Predictions of a model fitted to DFT for known or invented materials (not first-principles results).

orthorhombic Tl2Zn3S4(101) (Ibam) was studied in ML-r²SCAN, where its E_surf equals 0.30 J/m².

Within ML-r²SCAN+rVV10 with HSE06 band edges, the trigonal HfS2(0001)/cubic BaSe(100) heterojunction is found to have a valence band lineup (HfS2 measured from BaSe) of -1.27 eV.

triclinic Y3Hf2Zn3Cu3Pt4(100) (P1) was studied in ML-r²SCAN, where its electron work function equals 3.74 eV.

tetragonal CuScO2 (P4/mbm) was studied in ML-r²SCAN, quasi-harmonic to first order, where its average linear CTE at 300 K (r2SCAN) equals 3.7 ppm/°C.

Within ML-r²SCAN+U, monoclinic Ni2V2O7(20-1) (P2_1/c) is found to have an ionization potential of 7.75 eV.

Se vacancy in MgIn2Se2Te2 (R-3m) was studied in ML-DD-RSH-CAM (remark: further charges may be stable), where its charge-state transition level (-/0) referenced to the VBM equals 1.60 eV.

K2TiS3 (P-4n2) was studied in ML-r²SCAN, where its average electron effective mass equals 1.60 m_e.

YNi3 (Pm-3m) was studied in ML-r²SCAN, where its ρ(300 K) equals 14.4 μΩ·cm.